Q: What does ML-r2SCAN meta-GGA give for La2Mg2Zn2SiGe3 (R3m) (remark: probably metallic, and in good metals electrons carry most of the heat)?
A: The minimum lattice thermal conductivity is 0.760 W/(m K).

Task: estimate the ML-r2SCAN meta-GGA result for PdRu6Ta5 (Immm, orthorhombic) (remark: probably metallic, and in good metals electrons carry most of the heat).
Answer: minimum lattice thermal conductivity 0.93 W/(m K)